Learned estimates of DFT results for known or invented materials (not simulated directly).

InAs/In0.125Ga0.875Sb, coherently strained to (001)-oriented In0.875Ga0.125As | ML-HSE06 + SOC (remark: this method failed a lab check) | conduction-band edge of In0.125Ga0.875Sb above that of InAs 0.9 eV
In0.4375Ga0.5625P0.875Sb0.125/In0.125Al0.875P0.8125Sb0.1875, coherently strained to (001)-oriented GaAs | ML-HSE06 + SOC (remark: this method failed a lab check) | conduction-band edge of In0.125Al0.875P0.8125Sb0.1875 above that of In0.4375Ga0.5625P0.875Sb0.125 -0.2 eV